1. Nd2O2Se (0001) grown on LiTa3O8 (110): ML-r²SCAN+rVV10 with HSE06 band edges (remark: 4f levels left out) valence band lineup (Nd2O2Se measured from LiTa3O8) 2.94 eV